Surrogate-model predictions for real and hypothetical materials (not simulated directly):

## Al2 O6 Sc1 V1 (space group R3)
ML-r2SCAN+U shifted to the HSE06 gap results
predicted onset above band gap: 0.096 eV

## Ca1 O3 Sr2 (space group Cmmm)
ML-r2SCAN shifted to the HSE06 gap results
predicted onset above band gap: 0.179 eV

## Bi2 Cs2 Lu1 Na1 (space group Ibam)
ML-r2SCAN shifted to the HSE06 gap + spin-orbit coupling results
predicted onset above band gap: 0.347 eV

## FeRhGa2S4 (space group P-6m2)
ML-r2SCAN shifted to the HSE06 gap results
predicted onset above band gap: 0.154 eV

## C₁₈H₃₂AgN₂O₈P₂ (space group P1̄, triclinic)
ML-r2SCAN+rVV10 shifted to the HSE06 gap results
predicted onset above band gap: 0.201 eV

## In1 Mo2 O8 Rb1 (space group P-3m1)
ML-r2SCAN shifted to the HSE06 gap results
predicted onset above band gap: 0.081 eV

## I5 K2 O20 Rb3 (space group P4$_{3}$2$_{1}$2)
ML-r2SCAN shifted to the HSE06 gap results
predicted onset above band gap: 0.527 eV

## Ca1 Ni1 O2 (space group Fd-3m)
ML-r2SCAN+U shifted to the HSE06 gap results
predicted onset above band gap: 0.202 eV

## C$_{11}$H$_{18}$Br$_{2}$N$_{4}$OPdS (space group P-1)
ML-r2SCAN+rVV10 shifted to the HSE06 gap results
predicted onset above band gap: 0.074 eV

## Cs3NaZn2H8 (space group P-3m1)
ML-r2SCAN shifted to the HSE06 gap results
predicted onset above band gap: 0.246 eV

## Li2TlBiBr6 (space group R-3)
ML-r2SCAN+rVV10 shifted to the HSE06 gap results
predicted onset above band gap: 0.105 eV

## B1 Se3 Y1 (space group P1)
ML-r2SCAN+rVV10 shifted to the HSE06 gap results
predicted onset above band gap: 0.287 eV